Rh4Nb2HfMg in P3m1; ML-r2SCAN; reflectance (450 nm) 53.0 %
In2Se2Te in P2_1; ML-r2SCAN; cohesive energy 3.02 eV/atom